Estimates for ideal, clean interfaces

When zirconium (0001) bonded to rutile-type titanium dioxide (100) is calculated with surrogate r2SCAN+rVV10 (remark: this method failed a lab check: a work of adhesion's change between two substrates), the work of separation is 2.78 J/m².
When Fdd2 Ag2O3(010) on I4/mmm BaO2(001) is calculated with surrogate r2SCAN+rVV10, the work of separation is 1.25 J/m².